Estimates from a network trained on simulations for possibly hypothetical materials (not calculations)

Al<sub>4</sub>BaS<sub>7</sub> (space group Pmn2<sub>1</sub>), S-on-Al antisite (SAl) by ML-r²SCAN with HSE06 band edges (remark: further charges may be stable) → transition level above valence band (+1/0) 1.18 eV
K3In3Bi2Ir4S15 (space group C2), Co on In's site by ML-DD-RSH-CAM (remark: further charges may be stable) → transition level above valence band (+1/0) 0.01 eV
VScO<sub>4</sub> (space group P2<sub>1</sub>/m), O self-interstitial (O<sub>i</sub>) by ML-r²SCAN with HSE06 band edges (remark: further charges may be stable) → transition level above valence band (+1/0) 1.55 eV
MoLu<sub>2</sub>O<sub>6</sub> (space group P2<sub>1</sub>2<sub>1</sub>2<sub>1</sub>), O self-interstitial (O<sub>i</sub>) by ML-HSE (remark: further charges may be stable) → transition level above valence band (+1/0) 1.55 eV
K4Mg3H10 (space group Cmce), interstitial Mg by ML-HSE (remark: further charges may be stable) → transition level above valence band (+1/0) 3.22 eV
Bi<sub>2</sub>Ba<sub>2</sub>O<sub>5</sub> (space group P2<sub>1</sub>/c), O-site Br (BrO) by ML-HSE (remark: further charges may be stable) → transition level above valence band (+1/0) 2.64 eV
YF3 (space group Pnma), interstitial H by ML-HSE (remark: further charges may be stable) → transition level above valence band (+1/0) 6.72 eV
ZrY<sub>3</sub>Li<sub>3</sub>Se<sub>8</sub> (space group R-3m), Zr-site In (InZr) by ML-HSE (remark: further charges may be stable) → transition level above valence band (+1/0) 0.27 eV
VCu<sub>2</sub>RbO<sub>4</sub> (space group Ama2), O-site Cl (Cl<sub>O</sub>) by ML-HSE (remark: further charges may be stable) → transition level above valence band (+1/0) 0.86 eV
ordered Ga<sub>0.75</sub>Al<sub>0.25</sub>Sb (space group P-43m), Sb-on-Ga antisite (SbGa) by ML-HSE (remark: further charges may be stable) → transition level above valence band (+1/0) 0.83 eV
In3AlAs4 (space group P-43m), Cr on In's site by ML-r²SCAN+rVV10 with HSE06 band edges (remark: further charges may be stable) → transition level above valence band (+1/0) 0.25 eV
Au2O3 (space group Fdd2), interstitial Cu by ML-r²SCAN with HSE06 band edges (remark: further charges may be stable) → transition level above valence band (+1/0) 2.21 eV